Surrogate-model predictions

{"compound": "cubic YbHg(111) deposited on pyrite-type PdAs2(111)", "method": "estimated r2SCAN+rVV10", "work of separation per unit area [J/m2]": 2.66}
{"compound": "Fm-3m ThGe(100) on P-4m2 CdZnTe2(100) [zincblende (110)]", "method": "estimated r2SCAN+rVV10", "remark": "this method failed a lab check: work of separation", "work of separation per unit area [J/m2]": 1.04}
{"compound": "rhombohedral CuAlO2(11-20) deposited on orthorhombic NiFe2O4(100) [spinel (110)]", "method": "estimated r2SCAN+rVV10", "work of separation per unit area [J/m2]": 1.58}
{"compound": "B2 YAg(110) deposited on tetragonal CuInSe2(110)", "method": "estimated r2SCAN+rVV10", "remark": "this method failed a lab check: work of separation", "work of separation per unit area [J/m2]": 1.81}